Estimated by a model fitted to DFT

{"compound": "4H-SiC", "system": "1NN complex of Cd on the C sublattice with Ga occupying one Si site", "method": "surrogate HSE06", "binding energy of the pair in charge state +1 [eV]": 1.59}